LaIr5/AlGaN2(10-10) contact by ML-r2SCAN with HSE06 band edges (remark: this method failed a lab check) => φBn 2.21 eV
ZrN on Ge(111) by ML-r2SCAN with HSE06 band edges (remark: this method failed a lab check) => φBn 0.61 eV
PdH/Ge(110) contact by ML-r2SCAN with HSE06 band edges (remark: this method failed a lab check) => φBn 0.59 eV
HfMo2/CdTe(001) contact by ML-r2SCAN with HSE06 band edges (remark: this method failed a lab check) => φBn 0.45 eV
ZrOs2 on 4H-SiC(0001) by ML-r2SCAN with HSE06 band edges (remark: this method failed a lab check) => φBn 1.04 eV
Mo2N/SiGe(110) contact by ML-r2SCAN with HSE06 band edges (remark: this method failed a lab check) => φBn 0.72 eV
YRh5/Si(111) contact by ML-r2SCAN with HSE06 band edges (remark: this method failed a lab check) => φBn 0.55 eV
PtBi on GaN(000-1) by ML-r2SCAN with HSE06 band edges (remark: this method failed a lab check) => φBn 2.11 eV